Estimates, from a fitted model

KC3 (room temperature) — ML-estimated C13: 10.9 GPa